Compound, Symmetry, Theory, Remark, Result
Zn₀.₃₇Ti₀.₃₂Ga₀.₂W₀.₁₁O₁.₆₄ glass, -, ML-r²SCAN+rVV10, a learned potential made the glass, volumetric mass density 5.16 g/cc
Pr₂O₂S(0001) [P3̄m1] grown on AlPO₄(0001) [P3₁21], -, ML-r²SCAN+rVV10, this method failed a lab check, work of separation (WoS) 1.97 J/m2
Cu₂ZrSr₃B₃Te₄S₆, P1̄, ML-r2SCAN, -, ε∞ (r2SCAN) 6.99
Rh₈Pt₂IrSn₄La₂, P3̄m1, ML-r2SCAN, -, Drude plasma energy ħΩ_p 2.90 eV